Estimates for ideal, clean interfaces

Crystal, Theory, Remark, Work of separation W_sep [J m⁻²]
MoO3 (100) (Pnma) covered by HoNiSb (110) (F-43m), surrogate r2SCAN+rVV10, -, 1.67
CaF2 (110) (fluorite structure)/Zr (0001) interface, surrogate r2SCAN+rVV10, this method failed a lab check: a work of adhesion's change between two substrates, 1.05